Learned estimates of DFT results for known or invented materials (not first-principles results).

Q: What does an ML model of the study of a defect (r²SCAN+rVV10, against HSE06's band edges) give for an O interstitial defect in InAs (indium(III) arsenide) (space group P63mc, #186) (remark: further charges may be stable)?
A: The defect formation energy at mid-gap under the most favorable growth conditions is 1.76 eV.

Task: estimate the ML-r²SCAN+rVV10 result for 2L-AgAsP2Se6 (remark: this method failed a lab check).
Answer: work of separation 0.272 J/m2

Task: estimate the ML-hybrid DFT (HSE06) result for a Cl-on-O substitution in Mg2W3O8 (space group P63mc, #186) (remark: further charges may be stable).
Answer: donor level (+1/0) above Ev 2.06 eV

Task: estimate the ML-r²SCAN+rVV10 with HSE06 band edges result for the Pca21 hafnium oxide (100)/Pm-3m Ca3BiN(100) interface.
Answer: valence band step from Ca3BiN to HfO2 -4.92 eV

Q: What does ML-r²SCAN+rVV10 give for La4AsSe3 (116) (space group I4/mmm, #139)?
A: The E_vac − EF is 2.46 eV.

Q: What does ML-HSE06 + spin-orbit coupling give for the InxGa1−xAs (x = 0.5)/AlAs1−xPx (x = 0.125) heterojunction grown on GaAs(110) (remark: this method failed a lab check)?
A: The valence band step from AlAs0.875P0.125 to In0.5Ga0.5As is 0.85 eV.

Q: What does ML-r²SCAN with HSE06 band edges give for Te vacancy in Ag2Ga2Se3Te (space group C2) (in the growth that favours it most) (remark: further charges may be stable)?
A: The energy of defect formation with the Fermi level at the gap centre is 1.87 eV.

Q: What does ML-DFT (r2SCAN) give for TiMnSi2 (space group I4/mmm)?
A: The bulk modulus is 151 GPa.

Task: estimate the ML-r²SCAN+rVV10 result for Si0.79Mg0.12P0.09O1.925 glass (remark: a learned potential made the glass).
Answer: modulus of elasticity in tension 67 GPa

Task: estimate the ML-DFT (r2SCAN) result for the (310) surface of Li2Ca2CdSiAs4 (space group C2/m).
Answer: specific surface energy 0.59 J/m2

Q: What does ML-hybrid DFT (HSE06) give for AgHgGeSe3 (space group Cc, #9)?
A: The predicted band gap is 1.13 eV.

Task: estimate the ML-HSE06 on a learned potential's paths result for Ca diffusion via vacancies in HgCa2O3 (space group R-3m, #166) (ion charge: 2, path: the easiest).
Answer: migration barrier 1.22 eV